Mg2Ge2AsP3 in Pc, (010) surface by an ML model of the study of adsorption in HSE06 (starting from r2SCAN's structures) => adsorption energy of CO by HSE06 -0.47 eV
Au2SrGeSe4 in I222 by ML-G0W0 with spin-orbit coupling => predicted band gap 1.43 eV
Nb4Ta5(101) surface in I4/mmm by ML-r2SCAN+rVV10 => surface energy 2.95 J/m²
VInSrBaO6(210) surface in F-43m by ML-r2SCAN => surface energy 1.09 J/m²